- AuPdNiMn(100) slab (space group #119): ML-GGA-PBEsol work function Φ 4.71 eV
- Ge₂BAs (space group #122), As vacancy diffusion, path: the easiest: ML-r2SCAN on a learned potential's paths migration barrier Em 2.42 eV